Within ML-r2SCAN, the Zr₂Ni/diamond(001) interface is found to have an interface energy E_int of 2.74 J m⁻².
Within ML-r2SCAN, the interchange of one Ce atom and one Ni atom in CeNiCuGe₂ (space group P4/nmm) (charge: 0) is found to have a defect formation energy E_form of a closely spaced antisite pair of 4.13 eV.
KTaO3/SrZr0.5Ti0.5O3 on K0.5Na0.5TaO3(001) was studied in an ML model of a dielectric-dependent hybrid + SOC (remark: this method failed a lab check), where its conduction-band offset (SrZr₀.₅Ti₀.₅O₃ minus KTaO₃) equals 0.85 eV.
Within ML-r²SCAN+rVV10 with HSE06 band edges, the point defect V_S in CaGa₂S₄ (space group P2₁/c) (remark: further charges may be stable) is found to have a (0/1-) acceptor level above the valence band of 2.82 eV.
Within ML-HSE06 + SOC, the InGaAs (In fraction 0.75)/InAsP (P fraction 0.1875) heterojunction, coherently strained to (001)-oriented InAs (remark: this method failed a lab check) is found to have a valence-band offset (In₀.₇₅Ga₀.₂₅As minus InAs₀.₈₁₂₅P₀.₁₈₇₅) of 0.13 eV.
Sc₂Nb₉InO₁₈ (space group P1) was studied in ML-r2SCAN, where its effective mass of holes equals 4.3 m0.
Within ML-r²SCAN+rVV10, CsKBa₂BiSb (space group P2₁) (remark: without LO-TO splitting) is found to have an ω_max(Γ) of 131 cm⁻¹.
Within ML-r2SCAN, the Li₂MgNi₃O₈ (011̄8) surface (space group R3̄m) (from the bulk band edges) is found to have a valence band maximum below the vacuum level of 6.42 eV.
BaScSe₃ (space group P2₁2₁2₁) was studied in ML-r2SCAN, where its average LTC at 300 K excluding isotope scattering, from r2SCAN Boltzmann transport calculations equals 0.84 W/mK.
Within ML-HSE06 + SOC, In0.5Al0.5As0.75Sb0.25/CdSe on GaSb(001) (remark: this method failed a lab check) is found to have a conduction-band offset (CdSe minus In₀.₅Al₀.₅As₀.₇₅Sb₀.₂₅) of -0.45 eV.
Within ML-r²SCAN+rVV10 with HSE06 band edges, the point defect F_S in ordered CdSe₀.₇₅S₀.₂₅ (space group Pmn2₁) (under the most favorable growth conditions for the defect) (remark: further charges may be stable) is found to have a formation energy (E_F = E_g/2) of 0.58 eV.
Within ML-HSE06 + SOC, In0.125Ga0.875Sb/Al0.8125Ga0.1875Sb on GaSb(001) (remark: this method failed a lab check) is found to have a conduction-band offset (Al₀.₈₁₂₅Ga₀.₁₈₇₅Sb minus In₀.₁₂₅Ga₀.₈₇₅Sb) of 0.53 eV.
the β-(Al₀.₃₇₅Ga₀.₆₂₅)₂O₃/β-(Al₀.₆₂₅Ga₀.₃₇₅)₂O₃ heterojunction, coherently strained to (010)-oriented β-AlIn₀.₂₅Ga₀.₇₅O₃ was studied in an ML model of a dielectric-dependent hybrid + SOC (remark: this method failed a lab check), where its valence-band offset (β-Al₀.₇₅Ga₁.₂₅O₃ minus β-Al₁.₂₅Ga₀.₇₅O₃) equals 0.09 eV.
Nb₃Fe₄PtC₄ (space group P1) was studied in ML-r2SCAN, where its K_0 equals 216 GPa.
Y3GaS6 (space group Cmc21) was studied in ML-r²SCAN+rVV10, where its m_e* equals 0.88 m0.
Within ML-r2SCAN, K₃NaY₄Ni₁₆ (space group P6₃/mmc) is found to have an enthalpy of formation of -0.06 eV/atom.
Within ML-PBEsol, the (110) surface of TaNbNiPd (space group P4mm) is found to have a surface energy per unit area of 2.35 J m⁻².
Within ML-r²SCAN+rVV10 with HSE06 band edges, Rh(001) bonded to YPO₄(100) (zircon structure) is found to have an n-SBH of 4.06 eV.
a-As₄₆Te₃₉Se₁₅ was studied in ML-HSE06 (remark: a learned potential made the glass), where its estimated energy gap excluding band tails equals 1.51 eV.
Within ML-r²SCAN+rVV10, Fm-3m TaN(100) on I222 Ag2BaSnSe4(001) (remark: this method failed a lab check) is found to have a work of separation of 1.08 J m⁻².
Ga₂Se₃(010) covered by Ge(110) was studied in ML-r²SCAN+rVV10 (remark: this method failed a lab check), where its work of separation equals 1.44 J m⁻².
Ba₈AgSnIrN₄ (space group Cm) was studied in ML-r²SCAN+rVV10, where its enthalpy of formation equals -0.59 eV/atom.
Within ML-r²SCAN+rVV10, a-Mg₄₈Se₄₀Te₁₂ (remark: a learned potential made the glass) is found to have a Young's modulus of elasticity of 43.9 GPa.
The (001) surface of BiSbTe7Se2 (space group C2/m) was studied in ML-RPBE, where its E_ad of H using RPBE equals 0.75 eV.